# ML estimates for possibly hypothetical materials

- Sr2PbS4 (Ama2), Sr vacancy, in the growth that favours it most: ML-r²SCAN+rVV10 with HSE06 band edges (remark: further charges may be stable) defect formation energy E^f for a mid-gap Fermi level 1.49 eV
- monoclinic yttrium tantalum niobium oxide YTa2NbO6 (Cm), H_i: ML-DD-RSH-CAM (remark: further charges may be stable) ε(+/0) − E_v 1.11 eV
- monoclinic scandium titanium oxide Sc2Ti8O19 (C2/m): ML-r²SCAN+U B_0 190 GPa
- orthorhombic chromium sulfide Cr2S3 (Fddd), (100) slab: ML-r²SCAN+rVV10 specific surface energy 0.81 J/m2
- monoclinic Ag7Au2Fe2KS5Se3 (Pc): ML-HSE06 electronic dielectric constant 7.36
- tetragonal BiF5 (bismuth(V) fluoride) (#87), Ce substitutional on Bi: ML-HSE06 (remark: further charges may be stable) ε(+/0) − E_v 1.50 eV
- orthorhombic GaN4PZn2 (Pmn21), Ga_N: ML-DD-RSH-CAM (remark: further charges may be stable) ε(+/0) − E_v 2.54 eV
- orthorhombic Y-Mg-Pt compound YMg2Pt (Cmcm): ML-r²SCAN+rVV10 elastic shear modulus 31.7 GPa